{"compound": "orthorhombic Zn3Ni2Y", "space_group": "Fmmm", "method": "ML-r²SCAN", "λ × ρ_0 [×10⁻¹⁶ Ω m²]": 13}
{"compound": "orthorhombic ZnRu6Ti5", "space_group": "Immm", "method": "ML-r²SCAN", "λ × ρ_0 [×10⁻¹⁶ Ω m²]": 14}
{"compound": "SrIr2Al2", "space_group": "Fddd", "method": "ML-r²SCAN", "λ × ρ_0 [×10⁻¹⁶ Ω m²]": 193}
{"compound": "tetragonal Ag4MgBa2Ge3", "space_group": "P-4m2", "method": "ML-r²SCAN", "λ × ρ_0 [×10⁻¹⁶ Ω m²]": 20}
{"compound": "tetragonal Sn2Ni2Ba2N", "space_group": "I4/mmm", "method": "ML-r²SCAN", "λ × ρ_0 [×10⁻¹⁶ Ω m²]": 21}
{"compound": "Sr12Ca6Ag6Sb2Au3N", "space_group": "P3m1", "method": "ML-r²SCAN", "λ × ρ_0 [×10⁻¹⁶ Ω m²]": 56}
{"compound": "tetragonal Al2GaY", "space_group": "I4/mmm", "method": "ML-r²SCAN", "λ × ρ_0 [×10⁻¹⁶ Ω m²]": 14}
{"compound": "tetragonal HfIrCaN", "space_group": "P4/nmm", "method": "ML-r²SCAN", "λ × ρ_0 [×10⁻¹⁶ Ω m²]": 43}
{"compound": "tetragonal Al8Cr4Lu", "space_group": "I4/mmm", "method": "ML-r²SCAN", "λ × ρ_0 [×10⁻¹⁶ Ω m²]": 38}
{"compound": "hexagonal Al6Cu3Sr2", "space_group": "P-62m", "method": "ML-r²SCAN", "λ × ρ_0 [×10⁻¹⁶ Ω m²]": 19}
{"compound": "tetragonal Mg4BaSi3", "space_group": "P4/mmm", "method": "ML-r²SCAN", "λ × ρ_0 [×10⁻¹⁶ Ω m²]": 125}
{"compound": "trigonal ZnCuPtTi", "space_group": "P-3m1", "method": "ML-r²SCAN", "λ × ρ_0 [×10⁻¹⁶ Ω m²]": 15}
{"compound": "triclinic Pd2Te3S", "space_group": "P-1", "method": "ML-r2SCAN+rVV10", "λ × ρ_0 [×10⁻¹⁶ Ω m²]": 28}
{"compound": "tetragonal Pd5GeBi", "space_group": "P4/mmm", "method": "ML-r²SCAN", "λ × ρ_0 [×10⁻¹⁶ Ω m²]": 16}
{"compound": "tetragonal Rh4Ca2GeP3", "space_group": "P-4m2", "method": "ML-r²SCAN", "λ × ρ_0 [×10⁻¹⁶ Ω m²]": 18}
{"compound": "monoclinic Sn3AuSc3", "space_group": "C2/m", "method": "ML-r²SCAN", "λ × ρ_0 [×10⁻¹⁶ Ω m²]": 31}
{"compound": "tetragonal Pd3NiBa2As4", "space_group": "P-4m2", "method": "ML-r²SCAN", "λ × ρ_0 [×10⁻¹⁶ Ω m²]": 16}
{"compound": "tetragonal Mo2AuNi", "space_group": "P4/mmm", "method": "ML-r²SCAN", "λ × ρ_0 [×10⁻¹⁶ Ω m²]": 8}
{"compound": "Ta2Nb3O11Cl2", "space_group": "Amm2", "method": "ML-r²SCAN", "λ × ρ_0 [×10⁻¹⁶ Ω m²]": 67}
{"compound": "tetragonal Cu2VNb", "space_group": "I4/mmm", "method": "ML-r²SCAN", "λ × ρ_0 [×10⁻¹⁶ Ω m²]": 12}
{"compound": "orthorhombic Al3CuRh2Zr2Hf", "space_group": "Amm2", "method": "ML-r²SCAN", "λ × ρ_0 [×10⁻¹⁶ Ω m²]": 24}
{"compound": "ZrRh4Zn2Sn", "space_group": "P4/mmm", "method": "ML-r²SCAN", "λ × ρ_0 [×10⁻¹⁶ Ω m²]": 24}
{"compound": "tetragonal RuSr2O4", "space_group": "I4/mmm", "method": "ML-r²SCAN", "λ × ρ_0 [×10⁻¹⁶ Ω m²]": 30}
{"compound": "tetragonal ReInN2", "space_group": "I-42d", "method": "ML-r²SCAN", "λ × ρ_0 [×10⁻¹⁶ Ω m²]": 28}